Surrogate-model predictions

formula & method & remark & ideal work of separation [J/m^2] \\
\hline
cubic ZrC(100) on top of cubic RuGe(100) & ML-estimated r2SCAN+rVV10 & this method failed a lab check: work of separation & 3.19 \\